{"compound": "film of CuAu(101) on HfGeO4(001)", "method": "ML-r²SCAN+rVV10", "remark": "this method failed a lab check", "work of separation [J/m²]": 0.7}
{"compound": "film of Re(0001) on Al-ended Ti2AlN(0001)", "method": "ML-r²SCAN+rVV10", "remark": "this method failed a lab check", "work of separation [J/m²]": 4.3}
{"compound": "Cd(0001) on NaCl(001) (rock salt structure)", "method": "ML-r²SCAN+rVV10", "remark": "this method failed a lab check", "work of separation [J/m²]": 0.3}
{"compound": "film of TiAl(101) on V2C(111)", "method": "ML-r²SCAN+rVV10", "remark": "this method failed a lab check", "work of separation [J/m²]": 3.7}
{"compound": "Ba(110) on Na2O(111) (antifluorite structure)", "method": "ML-r²SCAN+rVV10", "remark": "this method failed a lab check", "work of separation [J/m²]": 0.4}
{"compound": "film of Zr(0001) on MgTiO3(10−14)", "method": "ML-r²SCAN+rVV10", "remark": "this method failed a lab check", "work of separation [J/m²]": 2.3}
{"compound": "film of Os(0001) on Bi2O3(010)", "method": "ML-r²SCAN+rVV10", "remark": "this method failed a lab check", "work of separation [J/m²]": 1.2}
{"compound": "film of Al(001) on RuO2(110)", "method": "ML-r²SCAN+rVV10", "remark": "this method failed a lab check", "work of separation [J/m²]": 3.5}
{"compound": "film of Fe(110) on MoSi2(110)", "method": "ML-r²SCAN+rVV10", "remark": "this method failed a lab check", "work of separation [J/m²]": 4.5}
{"compound": "Pd(001) on PtSi(011) (MnP structure)", "method": "ML-r²SCAN+rVV10", "remark": "this method failed a lab check", "work of separation [J/m²]": 3.8}
{"compound": "film of Ti(0001) on LiGaO2(100)", "method": "ML-r²SCAN+rVV10", "remark": "this method failed a lab check", "work of separation [J/m²]": 3.6}
{"compound": "film of CuAu(101) on Mo2C(111)", "method": "ML-r²SCAN+rVV10", "remark": "this method failed a lab check", "work of separation [J/m²]": 2.9}
{"compound": "film of AgMg(110) on rock salt-structured TaN(001)", "method": "ML-r²SCAN+rVV10", "remark": "this method failed a lab check", "work of separation [J/m²]": 1.7}
{"compound": "Bi(0001) on VC(110) (rock salt structure)", "method": "ML-r²SCAN+rVV10", "remark": "this method failed a lab check", "work of separation [J/m²]": 1.5}
{"compound": "CuAu(101) on AlN(10−10) (wurtzite structure)", "method": "ML-r²SCAN+rVV10", "remark": "this method failed a lab check", "work of separation [J/m²]": 1.9}
{"compound": "film of Ru(0001) on NiGe(111)", "method": "ML-r²SCAN+rVV10", "remark": "this method failed a lab check", "work of separation [J/m²]": 3.7}